junction between Al0.9375Ga0.0625As0.625P0.375 and Al0.875In0.125As, coherently strained to (001)-oriented Al0.5Ga0.5As | ML-HSE06 + SOC (remark: this method failed a lab check) | CBO (second layer − the first layer) 0.2 eV
FeF2(001)/In2O3(100) heterostructure | ML-r²SCAN+rVV10 with HSE06 band edges | VBO (film − the substrate) 1.5 eV